According to ML-r2SCAN, CaN2O2Zr2 (Cmc21, No. 36) has a r2SCAN-calculated ε_inf of 5.92.